{"formula": "Al5Mn6", "sg": "#72", "xc": "ML-r2SCAN", "highest plasma frequency [eV]": 2.56}